ML estimates for known or invented materials (not simulated directly).

At the ML-r²SCAN level, Li7Mg2 (No. 162) shows a plasma frequency ωp of 5.98 eV.

According to ML-r²SCAN, Ba9La3Ge16 (Cmcm) has a resistivity ρ at 300 K of 205 micro-ohm cm.

At the ML-r2SCAN with HSE06's shift level, amorphous Si81Sr19 oxynitride with 62% N (remark: a learned potential made the glass; this method failed a lab check) shows an estimated Tauc gap of 4.75 eV.

According to ML-r²SCAN, Mg4Ti11Co4 (No. 123) has a plasma frequency ωp of 2.07 eV.